## SrHf$_{0.25}$Ti$_{0.75}$O$_{3}$/Ba$_{0.5}$Pb$_{0.5}$HfO$_{3}$ interface on BaTiO$_{3}$(001)
an ML model of a dielectric-dependent hybrid + SOC results
remark: this method failed a lab check
ΔE$_{v}$ (SrHf$_{0.25}$Ti$_{0.75}$O$_{3}$ relative to Ba$_{0.5}$Pb$_{0.5}$HfO$_{3}$): -0.46 eV

## Ca3Ti2Ag (space group P4/mmm)
ML-r2SCAN meta-GGA results
predicted VBM–CBM gap: 0.00 eV